Estimates for ideal, clean interfaces

Q: What does estimated r²SCAN+rVV10 give for Fm-3m TbAs(100) on top of Cmc21 BaZnF4(010) (remark: this method failed a lab check: work of separation)?
A: The work of separation is 0.74 J/m².